Estimates from a network trained on simulations for real and hypothetical materials:

Calculations on amorphous Mg58Ni37Ta5 with ML-r²SCAN (remark: a learned potential made the glass) yield a density of 4.4 g/cm³. With ML-r²SCAN+rVV10, we obtain for amorphous Si-Y-O-N (cation ratio Si:Y = 78:22, N/(N+O) = 0.6) (remark: a learned potential made the glass) a density of 3.5 g/cm³. Calculations on amorphous Fe64B14Ni13Zr9 with ML-r²SCAN (remark: a learned potential made the glass) yield a density of 7.5 g/cm³. Calculations on amorphous tantalum niobium silicon oxide (Nb/(Ta+Nb+Si) = 0.12, Si/(Ta+Nb+Si) = 0.07) with ML-r²SCAN+rVV10 (remark: a learned potential made the glass) yield a density of 6.7 g/cm³. With ML-r²SCAN+rVV10, we obtain for amorphous TaTiTeSiO<sub>x</sub> (Ta:Ti:Te:Si = 29:27:24:20) (remark: a learned potential made the glass) a density of 5.2 g/cm³. Calculations on amorphous HfAlZrSiO<sub>x</sub> (Hf:Al:Zr:Si = 52:25:19:4) with ML-r²SCAN+rVV10 (remark: a learned potential made the glass) yield a density of 7.2 g/cm³. With ML-r²SCAN+rVV10, we obtain for amorphous Fe52Si48 oxide (remark: a learned potential made the glass) a density of 3.3 g/cm³. Calculations on amorphous Ag14In12Te74 with ML-r²SCAN+rVV10 (remark: a learned potential made the glass) yield a density of 6.3 g/cm³. Calculations on amorphous Cu–Ge–Te–Se (5 at.% Cu, 23 at.% Ge, 64 at.% Te and 8 at.% Se) with ML-r²SCAN+rVV10 (remark: a learned potential made the glass) yield a density of 5.4 g/cm³. Calculations on amorphous Fe–Ga–B (69 at.% Fe, 19 at.% Ga and 12 at.% B) with ML-r²SCAN (remark: a learned potential made the glass) yield a density of 7.5 g/cm³. With ML-r²SCAN+rVV10, we obtain for amorphous SrLaZrHfO<sub>x</sub> (Sr:La:Zr:Hf = 39:31:18:12) (remark: a learned potential made the glass) a density of 5.7 g/cm³. With ML-r²SCAN+rVV10, we obtain for amorphous tin aluminum gallium oxide (Al/(Sn+Al+Ga) = 0.13, Ga/(Sn+Al+Ga) = 0.06) (remark: a learned potential made the glass) a density of 6.2 g/cm³. With ML-r²SCAN+rVV10, we obtain for amorphous MgAlHfO<sub>x</sub> (Mg:Al:Hf = 56:26:18) (remark: a learned potential made the glass) a density of 4.6 g/cm³. Calculations on amorphous Bi66Ta34 oxynitride with 41% N with ML-r²SCAN+rVV10 (remark: a learned potential made the glass) yield a density of 8.6 g/cm³. Calculations on amorphous La36Hf29Zr26Si9 oxide with ML-r²SCAN+rVV10 (remark: a learned potential made the glass) yield a density of 6.6 g/cm³. Calculations on amorphous BiTeBaO<sub>x</sub> (Bi:Te:Ba = 74:17:9) with ML-r²SCAN+rVV10 (remark: a learned potential made the glass) yield a density of 7.6 g/cm³.